La0.5Y0.5ScO3/LaAl0.5Y0.5O3 on Sr0.5Pb0.5ZrO3(001) was studied in an ML model of a dielectric-dependent hybrid+SOC (remark: this method failed a lab check), where its valence band offset ΔEv (positive if lower in LaAl0.5Y0.5O3) equals 0.00 eV.
Within an ML model of a dielectric-dependent hybrid+SOC, BaHf0.25Ti0.75O3/BaSnO3 on YInO3(001) (remark: this method failed a lab check) is found to have a valence band offset ΔEv (positive if lower in BaSnO3) of 0.57 eV.
Within an ML model of a dielectric-dependent hybrid+SOC, SrHfO3/SrSnO3 on SrHf0.75Ti0.25O3(001) (remark: this method failed a lab check) is found to have a valence band offset ΔEv (positive if lower in SrSnO3) of 0.19 eV.
Within an ML model of a dielectric-dependent hybrid+SOC, the β-Al0.75In0.5Ga0.75O3/β-AlGaO3 heterojunction on a (010) β-Al0.75Ga1.25O3 substrate (remark: this method failed a lab check) is found to have a valence band offset ΔEv (positive if lower in β-AlGaO3) of 0.12 eV.
Within an ML model of a dielectric-dependent hybrid+SOC, the Sr0.5Pb0.5Hf0.5Ge0.5O3/SrSnO3 heterojunction on a (001) La0.5Y0.5LuO3 substrate (remark: this method failed a lab check) is found to have a valence band offset ΔEv (positive if lower in SrSnO3) of 1.14 eV.
Within an ML model of a dielectric-dependent hybrid+SOC, the SrGe0.25Zr0.75O3/La0.5Y0.5Sc0.5Lu0.5O3 heterojunction on a (001) Ba0.5Pb0.5TiO3 substrate (remark: this method failed a lab check) is found to have a valence band offset ΔEv (positive if lower in La0.5Y0.5Sc0.5Lu0.5O3) of -0.82 eV.
Within an ML model of a dielectric-dependent hybrid+SOC, the β-Al0.75In0.5Ga0.75O3/β-Al2O3 heterojunction on a (001) β-Al1.25In0.25Ga0.5O3 substrate (remark: this method failed a lab check) is found to have a valence band offset ΔEv (positive if lower in β-Al2O3) of 0.52 eV.
SrTi0.25Ge0.75O3/Ba0.5Sr0.5ZrO3 on SrTiO3(001) was studied in an ML model of a dielectric-dependent hybrid+SOC (remark: this method failed a lab check), where its valence band offset ΔEv (positive if lower in Ba0.5Sr0.5ZrO3) equals 0.47 eV.
Within an ML model of a dielectric-dependent hybrid+SOC, the β-In0.25Al0.75GaO3/β-Al0.5In0.25Ga1.25O3 heterojunction on a (010) β-Al0.25Ga1.75O3 substrate (remark: this method failed a lab check) is found to have a valence band offset ΔEv (positive if lower in β-Al0.5In0.25Ga1.25O3) of -0.08 eV.
the SrHfO3/LaIn0.25Sc0.75O3 heterojunction on a (001) BaTi0.5Ge0.5O3 substrate was studied in an ML model of a dielectric-dependent hybrid+SOC (remark: this method failed a lab check), where its valence band offset ΔEv (positive if lower in LaSc0.75In0.25O3) equals -0.51 eV.
Within an ML model of a dielectric-dependent hybrid+SOC, β-Al1.5In0.25Ga0.25O3/β-Al1.25Ga0.75O3 on β-Al0.25In0.25Ga1.5O3(010) (remark: this method failed a lab check) is found to have a valence band offset ΔEv (positive if lower in β-Al1.25Ga0.75O3) of -0.14 eV.
the β-AlGaO3/β-Ga0.5Al1.5O3 heterojunction on a (−201) β-Ga2O3 substrate was studied in an ML model of a dielectric-dependent hybrid+SOC (remark: this method failed a lab check), where its valence band offset ΔEv (positive if lower in β-Al1.5Ga0.5O3) equals 0.18 eV.
β-Al0.25In0.25Ga1.5O3/β-Al1.25Ga0.75O3 on β-Al0.75Ga1.25O3(−201) was studied in an ML model of a dielectric-dependent hybrid+SOC (remark: this method failed a lab check), where its valence band offset ΔEv (positive if lower in β-Al1.25Ga0.75O3) equals 0.49 eV.
Within an ML model of a dielectric-dependent hybrid+SOC, β-Al1.25In0.5Ga0.25O3/β-Al1.5Ga0.5O3 on β-Al0.5Ga1.5O3(010) (remark: this method failed a lab check) is found to have a valence band offset ΔEv (positive if lower in β-Al1.5Ga0.5O3) of 0.02 eV.
the PbTi0.5Zr0.5O3/SrZrO3 heterojunction on a (001) SrSnO3 substrate was studied in an ML model of a dielectric-dependent hybrid+SOC (remark: this method failed a lab check), where its valence band offset ΔEv (positive if lower in SrZrO3) equals 1.39 eV.
the KNb0.75Ta0.25O3/Sr0.5Ba0.5HfO3 heterojunction on a (001) KNbO3 substrate was studied in an ML model of a dielectric-dependent hybrid+SOC (remark: this method failed a lab check), where its valence band offset ΔEv (positive if lower in Ba0.5Sr0.5HfO3) equals 0.28 eV.